Surrogate-model predictions

## monoclinic HfO2 [P21/c], single Na atom replacing Hf and substitutional C on the O site side by side
ML-HSE06 results
binding energy, neutral complex from neutral partners: 7.9 eV

## rock-salt MgO, complex of niobium replacing a magnesium atom and a hydrogen atom at an interstitial site
estimated HSE06 results
equilibrium binding energy at the valence band's top: -1.2 eV

## theta-Al2O3, Ba_Al-F_O pair
ML-predicted HSE06 results
binding energy (positive if they attract) (Ba_Al(+1) + F_O(+1) → Ba_Al–F_O(+2)): 0.48 eV

## 4H-SiC, Sn on C's site next to Ti on Si's site
ML-estimated HSE06 results
defect-pair binding energy for Sn_C(+2) + Ti_Si(0) → Sn_C–Ti_Si(+2): 0.91 eV